Compound	Symmetry	Case	Functional	m$_e$* [mₑ]
NaCaPaS$_4$	Imma, No. 74	-	ML-r2SCAN+rVV10	8.8
AgAtBr$_2$	P$\bar{3}$m1, No. 164	-	ML-r2SCAN+rVV10	0.38
Cs3KIn4Te6Se2	P-62m	carriers: electrons	ML-HSE06 with spin-orbit coupling where it matters, over all directions	0.31
La$_3$CoMoIr$_2$O$_{10}$	P$\bar{3}$m1, No. 164	-	ML-r2SCAN+U	3.3